kesterite Cu2BeSnSe4, Al_Sn
functional: ML-r2SCAN with HSE06 band edges
remark: further charges may be stable
(0/-1) defect level above the top of the valence band: 0.03 eV

BaHfSi3O9 in P-6c2, Al_Si
functional: ML-DFT-HSE06
remark: further charges may be stable
(0/-1) defect level above the top of the valence band: 1.02 eV

Zn2GeSiSb4 in I-4, Vac_Sb
functional: ML-r2SCAN with HSE06 band edges
remark: further charges may be stable
(0/-1) defect level above the top of the valence band: 0.13 eV

Ca6HfO8 in Fm-3m, Co on Hf's site
functional: ML-DFT-HSE06
remark: further charges may be stable
(0/-1) defect level above the top of the valence band: 1.97 eV

Bi2Si3O9 in P63/m, Al on Si's site
functional: ML-DD-RSH-CAM
remark: further charges may be stable
(0/-1) defect level above the top of the valence band: 1.67 eV

TiSnO4 in I41md, Cr on Sn's site
functional: ML-r2SCAN with HSE06 band edges
remark: further charges may be stable
(0/-1) defect level above the top of the valence band: 1.64 eV

ordered In0.5Ga0.5P in R3m, Mn_In
functional: ML-DFT-HSE06
remark: further charges may be stable
(0/-1) defect level above the top of the valence band: 0.26 eV

BaY2Si3O10 in P2_1/m, K_Ba
functional: ML-r2SCAN with HSE06 band edges
remark: further charges may be stable
(0/-1) defect level above the top of the valence band: 1.52 eV

I2O3(SiO4)2 in C2/c, Cl_O
functional: ML-DFT-HSE06
remark: further charges may be stable
(0/-1) defect level above the top of the valence band: 2.76 eV

LiHg2GaSe4 in Pna21, Se vacancy
functional: ML-r2SCAN+rVV10 with HSE06 band edges
remark: further charges may be stable
(0/-1) defect level above the top of the valence band: 1.41 eV

ordered MgTe0.8S0.2 in Immm, Li_Mg
functional: ML-DFT-HSE06
remark: further charges may be stable
(0/-1) defect level above the top of the valence band: 0.00 eV

ScVO4 in Cmcm, Mg_Sc
functional: ML-DD-RSH-CAM
remark: further charges may be stable
(0/-1) defect level above the top of the valence band: 1.83 eV